Estimated by a model fitted to DFT

| formula | case | theory | binding energy (positive if they attract) (between neutral defects) [eV] |
|---|---|---|---|
| monoclinic HfO$_{2}$ | silver–selenium defect pair (AgHf–SeO) | ML-estimated DFT-HSE06 | 3.83 |